Machine-learning estimates, not calculations

| Formula | Theory | Remark | Work of separation [J m-2] |
|---|---|---|---|
| Ce(111) on HfSi(111) (FeB structure) | estimated r²SCAN+rVV10 | this method has passed no lab check, and failed one on pairs that react | 2.8 |
| hexagonal MoN (10-11)/fcc Pt (110) | estimated r²SCAN+rVV10 | - | 4.1 |
| monoclinic Ta2Se3 (10-1)/cubic C (110) | estimated r²SCAN+rVV10 | this method failed a lab check: work of separation | 1.2 |
| orthorhombic PtGeSe (100)/pyrite-type PtAs2 (100) | estimated r²SCAN+rVV10 | - | 2.1 |
| I4/mcm Co2B(101) on Cmmm BiTi8O7(010) | estimated r²SCAN+rVV10 | - | 3.1 |
| cuprite Cu2O (110)/cubic InAs (110) | estimated r²SCAN+rVV10 | - | 1.3 |
| Pm-3m LaCd(111) on P3221 SiO2(10-10) | estimated r²SCAN+rVV10 | this method failed a lab check: work of separation | 3.2 |
| orthorhombic V3B4 (001)/chalcopyrite AgGaTe2 (110) | estimated r²SCAN+rVV10 | this method failed a lab check: work of separation | 2.4 |
| ε-Cu15Si4 (110)/hexagonal Ru (0001) | estimated r²SCAN+rVV10 | - | 4 |
| P63/mmc Cd(0001) on P3121 BaZnO2(10-10) | estimated r²SCAN+rVV10 | this method failed a lab check: work of separation | 0.8 |
| hexagonal V2AlC (0001)/rhombohedral Sb2Te3 (0001) | estimated r²SCAN+rVV10 | this method failed a lab check: work of separation | 2.1 |
| tetragonal Pd4S (100)/tetragonal InGaP2 (100) [zincblende (110)] | estimated r²SCAN+rVV10 | this method failed a lab check: work of separation | 2.5 |
| cubic ZrRu (100)/C40 NbGe2 (10-10) | estimated r²SCAN+rVV10 | - | 4 |
| cubic Si (110)/trigonal BaMg2P2 (0001) | estimated r²SCAN+rVV10 | - | 1.2 |
| Fm-3m HfC(100) on Fm-3m PrH2(110) | estimated r²SCAN+rVV10 | - | 1.5 |
| delafossite PtCoO2 (01-12)/trigonal Tm2O2S (0001) | estimated r²SCAN+rVV10 | this method failed a lab check: work of separation | 1.7 |
| orthorhombic Co2Si (101)/trirutile ZnSb2O6 (101) | estimated r²SCAN+rVV10 | this method failed a lab check: work of separation | 2 |
| B2 YAg (100)/cubic LaTe (100) | estimated r²SCAN+rVV10 | - | 1.3 |
| fcc Cu (111)/tetragonal ZnSiAs2 (110) | estimated r²SCAN+rVV10 | this method failed a lab check: work of separation | 1.8 |
| Fm-3m AgCl(100) on Fddd RuAl2(001) | estimated r²SCAN+rVV10 | - | 1.2 |
| cubic MgAu (100)/tetragonal LaOCl (001) | estimated r²SCAN+rVV10 | this method failed a lab check: work of separation | 0.4 |
| Sc(0001) on BN(0001) (layered boron nitride structure) | estimated r²SCAN+rVV10 | this method failed its lab check | 0.4 |
| cubic ZrMo2 (100)/hexagonal BN (0001) | estimated r²SCAN+rVV10 | this method failed a lab check: work of separation | 0.8 |
| rhombohedral B (10-11)/SiO2 (101) [P41212] | estimated r²SCAN+rVV10 | - | 3.4 |
| Fm-3m HfN(100) on Pm-3m TmIn3(110) | estimated r²SCAN+rVV10 | - | 1.7 |
| cubic TiIr3 (111)/rhombohedral PtTe (0001) | estimated r²SCAN+rVV10 | - | 2.1 |
| Cu3Au (111) on anti-CdI2-type Nb2C (01−11) | estimated r²SCAN+rVV10 | this method has passed no lab check, and failed one on pairs that react | 3.1 |
| tetragonal FePd (001)/bcc Nb (100) | estimated r²SCAN+rVV10 | - | 4.7 |
| tetragonal TiAl3 (001)/pyrite-type CuS2 (100) | estimated r²SCAN+rVV10 | - | 3.1 |
| R-3m B6P(10-11) on Fm-3m PbF2(110) | estimated r²SCAN+rVV10 | - | 1.2 |
| hexagonal Na3As (10-10)/orthorhombic BaI2 (001) | estimated r²SCAN+rVV10 | - | 0.5 |
| antifluorite Mg2Si (110)/rhombohedral BaTiO3 (11-20) | estimated r²SCAN+rVV10 | - | 1.4 |